Task: estimate the ML-r²SCAN+rVV10 with HSE06 band edges result for Ba substituting for K (Ba_{K}) in rhombohedral KLaTe2 (R-3m, #166) (in the growth environment that most promotes this defect) (remark: further charges may be stable).
Answer: formation energy (charge +1, Fermi level at VBM) -1.83 eV

Q: What does ML-r²SCAN with HSE06 band edges give for a Ra-on-Cu antisite defect (Ra_{Cu}) in tetragonal RaCu2O2 (I41/amd, #141) (in the growth environment that most promotes this defect) (remark: further charges may be stable)?
A: The formation energy (charge +1, Fermi level at VBM) is 0.62 eV.

Task: estimate the ML-r²SCAN with HSE06 band edges result for F substituting for O (F_{O}) in hexagonal Ca3(BO3)P (P63/mmc, #194) (in the growth environment that most promotes this defect) (remark: further charges may be stable).
Answer: formation energy (charge +1, Fermi level at VBM) -0.25 eV

Task: estimate the ML-r²SCAN with HSE06 band edges result for the H interstitial (H_{i}) in trigonal Gd2O3 (P-3m1, #164) (in the growth environment that most promotes this defect) (remark: further charges may be stable).
Answer: formation energy (charge +1, Fermi level at VBM) -1.41 eV

Task: estimate the ML-r²SCAN with HSE06 band edges result for F substituting for O (F_{O}) in orthorhombic LiZn(CO3)(OH) (Pmn21, #31) (in the growth environment that most promotes this defect) (remark: further charges may be stable).
Answer: formation energy (charge +1, Fermi level at VBM) -1.40 eV

Task: estimate the ML-r²SCAN with HSE06 band edges result for a Ge-on-Zn antisite defect (Ge_{Zn}) in tetragonal ordered ZnGe0.5Si0.5P2 (I-4, #82) (in the growth environment that most promotes this defect) (remark: further charges may be stable).
Answer: formation energy (charge +1, Fermi level at VBM) 0.37 eV

Task: estimate the ML-r²SCAN with HSE06 band edges result for Tm on Ni's site in Ta2Ni3Te8 (Pbam) (in the growth that favours it most) (remark: further charges may be stable).
Answer: formation energy (charge +1, Fermi level at VBM) 1.53 eV

Q: What does ML-r²SCAN with HSE06 band edges give for As substituting for Te (As_{Te}) in monoclinic CaTe2O5 (P21/c, #14) (in the growth environment that most promotes this defect) (remark: further charges may be stable)?
A: The formation energy (charge +1, Fermi level at VBM) is -0.19 eV.

Task: estimate the ML-r²SCAN+rVV10 with HSE06 band edges result for Si substituting for P (Si_{P}) in cubic InP (F-43m, #216) (in the growth environment that most promotes this defect) (remark: further charges may be stable).
Answer: formation energy (charge +1, Fermi level at VBM) 1.88 eV

Q: What does ML-r²SCAN with HSE06 band edges give for Cd vacancy in K2CdSnTe4 (I-4) (in the growth that favours it most) (remark: further charges may be stable)?
A: The formation energy (charge +1, Fermi level at VBM) is 1.27 eV.

Q: What does ML-r²SCAN+rVV10 with HSE06 band edges give for Br substituting for Se (Br_{Se}) in rhombohedral Mg2P2Se6 (R-3, #148) (in the growth environment that most promotes this defect) (remark: further charges may be stable)?
A: The formation energy (charge +1, Fermi level at VBM) is 0.15 eV.

Q: What does ML-r²SCAN with HSE06 band edges give for interstitial H in Bi2Ge3O9 (P63/m) (in the growth that favours it most) (remark: further charges may be stable)?
A: The formation energy (charge +1, Fermi level at VBM) is -1.76 eV.